Q: What does an ML model of the study of a defect (r2SCAN+rVV10, against HSE06's band edges) give for a Sn_Bi center in anti-Ruddlesden–Popper Ca4Bi2O (remark: further charges may be stable)?
A: The defect's formation energy in mid-gap, under the growth that favours it is 0.15 eV.

Task: estimate the ML-r2SCAN+rVV10 with HSE06 band edges result for a Va_Zn center in ZnIn2TeSe3 [P1, #1] (in the growth that favours it most) (remark: further charges may be stable).
Answer: formation energy with Fermi level in mid gap 1.32 eV

Q: What does an ML model of the study of a defect (r2SCAN, against HSE06's band edges) give for a Rh_O center in BiScSeO6 [P-1, #2] (remark: further charges may be stable)?
A: The defect's formation energy in mid-gap, under the growth that favours it is 4.64 eV.

Task: estimate the ML model of the study of a defect (r2SCAN+rVV10, against HSE06's band edges, with one trapped carrier's self-interaction removed) result for a N_Te center in Cd4TeSe3 [Pmm2, #25] (remark: further charges may be stable).
Answer: defect's formation energy in mid-gap, under the growth that favours it 2.84 eV

Q: What does ML-r2SCAN+rVV10 with HSE06 band edges give for Te on Zn's site in CdZnTe2 [I-42d] (in the growth that favours it most) (remark: further charges may be stable)?
A: The formation energy with Fermi level in mid gap is 1.65 eV.

Q: What does ML-r2SCAN+rVV10 with HSE06 band edges give for Sn on Be's site in BeZnSn2As4 [I-4] (in the growth that favours it most) (remark: further charges may be stable)?
A: The formation energy with Fermi level in mid gap is 0.93 eV.

Task: estimate the ML-r2SCAN+rVV10 with HSE06 band edges result for a H_i center in KRbMg2Sb2 [P4/nmm, #129] (in the growth that favours it most) (remark: further charges may be stable).
Answer: formation energy with Fermi level in mid gap 1.58 eV

Q: What does an ML model of the study of a defect (r2SCAN, against HSE06's band edges, with one trapped carrier's self-interaction removed) give for a H_i center in Sr4Sn4O11 [P1, #1] (remark: further charges may be stable)?
A: The defect's formation energy in mid-gap, under the growth that favours it is 0.85 eV.

Q: What does an ML model of the study of a defect (r2SCAN, against HSE06's band edges) give for a Mg_i center in Ir7RuO12 [P-3m1, #164] (remark: further charges may be stable)?
A: The defect's formation energy in mid-gap, under the growth that favours it is 4.54 eV.

Task: estimate the ML-r2SCAN with HSE06 band edges result for a Mo_Ga center in LiGaMo3O8 [P3m1, #156] (in the growth that favours it most) (remark: further charges may be stable).
Answer: formation energy with Fermi level in mid gap 0.20 eV

Q: What does ML-r2SCAN with HSE06 band edges give for a H_i center in Ba3HgTa2O9 [P-3m1, #164] (in the growth that favours it most) (remark: further charges may be stable)?
A: The formation energy with Fermi level in mid gap is 0.86 eV.

Task: estimate the ML-r2SCAN with HSE06 band edges result for a Te_i center in Y2Mo4O15 [P2_1/c, #14] (in the growth that favours it most) (remark: further charges may be stable).
Answer: formation energy with Fermi level in mid gap 2.07 eV